Estimated by a model fitted to DFT

We ran estimated r2SCAN+rVV10 on ScAl$_3$(100) grown on LaPd$_3$(110) and found that its work of separation (WoS) is 3.7 J/m^2.

When Mg$_3$NF$_3$(100) grown on KHoS$_2$(10$\bar{1}$4) is calculated with estimated r2SCAN+rVV10, the work of separation (WoS) is 1.1 J/m^2.